Ra2Zn3F10 (C2/m, No. 12) (temperature: 300) was studied in ML-r2SCAN meta-GGA, where its mean lattice thermal conductivity with one isotope of each element at 300 K by the Boltzmann equation in r2SCAN equals 1.27 W/(m K).
Ba4Ra8Ti3O18 (Pc, No. 7) was studied in ML-r2SCAN meta-GGA, where its mean lattice thermal conductivity with one isotope of each element at 300 K by the Boltzmann equation in r2SCAN equals 0.72 W/(m K).
Within ML-r2SCAN meta-GGA, Na2CdSiTe2Se2 (Fmm2, No. 42) is found to have a mean lattice thermal conductivity with one isotope of each element at 300 K by the Boltzmann equation in r2SCAN of 0.56 W/(m K).
Ba3Lu2O6 (Cmce, No. 64) was studied in ML-r2SCAN meta-GGA, where its mean lattice thermal conductivity with one isotope of each element at 300 K by the Boltzmann equation in r2SCAN equals 1.93 W/(m K).
Ga8Fe2As9P3 (C2/c, No. 15) was studied in ML-r2SCAN+rVV10, where its mean lattice thermal conductivity with one isotope of each element at 300 K by the Boltzmann equation in r2SCAN equals 16.4 W/(m K).
Within ML-r2SCAN meta-GGA, Sr6LaSc(BO3)6 (R-3) (at 300 K) is found to have an isotopically pure lattice thermal conductivity of 1.43 W/(m K).
YCrSbO6 (Cc, No. 9) (calculated at 300 K) was studied in ML-r2SCAN+U, where its isotopically pure lattice thermal conductivity equals 6.9 W/(m K).
Within ML-r2SCAN+U, NaCoS2 (R-3m) (at 300 K) is found to have an isotopically pure lattice thermal conductivity of 14.0 W/(m K).